formula & symmetry & functional & highest plasma frequency [eV] \\
\hline
CaTa2C3 (calcium tantalum carbide) & P-3m1 & ML-r²SCAN & 3.60 \\